Estimated by a model fitted to DFT

monoclinic HfO2 (P21/c), one Na atom in place of a host Hf atom paired with the Al-on-Hf substitution at nearest-neighbour distance by surrogate HSE06 -> binding energy for all-neutral constituents 1.46 eV